Estimated by a model fitted to DFT

| Crystal | Functional | Remark | Ideal work of separation [J m⁻²] |
|---|---|---|---|
| cubic LaPb3(111) grown on rhombohedral Sb2TeSe2(0001) | ML-estimated r2SCAN+rVV10 | this method failed a lab check: work of separation | 0.54 |
| fcc Cu(111) grown on rhombohedral SnSb2Te4(0001) | ML-estimated r2SCAN+rVV10 | this method failed a lab check: work of separation | 1.18 |
| cubic BaNbO3(100) grown on tetragonal Mn2Au(110) | ML-estimated r2SCAN+rVV10 | - | 1.64 |
| orthorhombic RuB2(110) grown on tetragonal CuAlSe2(110) | ML-estimated r2SCAN+rVV10 | this method failed a lab check: work of separation | 1.53 |
| P42/n Zr3Si(110) on Pnnm Pd2B(101) | ML-estimated r2SCAN+rVV10 | - | 4.26 |
| In(101) in contact with Ta-terminated ε-Fe2N-structured Ta2N(10−11) | ML-estimated r2SCAN+rVV10 | this method has passed no lab check, and failed one on pairs that react | 3.11 |
| Cmcm BaPd(010) on P-6m2 TaN(10-10) | ML-estimated r2SCAN+rVV10 | - | 1.54 |
| orthorhombic Y4C5(010) grown on hexagonal TaB2(10-11) | ML-estimated r2SCAN+rVV10 | - | 2.38 |